Learned estimates of DFT results for known or invented materials (not simulated directly):

Calculations on V(110) on NaF(001) (rock salt structure) with ML-r²SCAN+rVV10 (remark: this method failed a lab check) yield a work of separation of 0.5 J/m2. With ML-r²SCAN+rVV10, we obtain for Cr(110) on Ti-terminated PbTiO₃(100) (remark: this method failed a lab check) a work of separation of 2.1 J/m2.